Output of a DFT surrogate for materials that may not exist:

Calculations on Ga2YBiS6 (space group C2/c) with ML-HSE06 yield an estimated band gap of 2.56 eV.

Calculations on C13H10Br2N2 (space group C2/c) with ML-HSE06 yield an estimated band gap of 3.94 eV.